Rough figures, taken from calculations and perturbed at random

According to approximate HSE06, the Sc_Hf-Ta_Hf complex in Hf0.5Zr0.5O2 in hafnia's polar orthorhombic form, with Hf and Zr in alternate (001) planes has a binding energy for Sc_Hf(0) + Ta_Hf(+1) → Sc_Hf–Ta_Hf(+1) of 0.54 eV.

At the approximate HSE06 level, the Ti_Hf-V_Hf complex in polar orthorhombic HfO2 (remark: Ti_Hf–v_Hf(-4) may not be converged; Ti_Hf–v_Hf(-5) may not be converged; Ti_Hf–v_Hf can rearrange into a lower defect) shows a (-4/-5) level measured from the valence band maximum of 4.45 eV.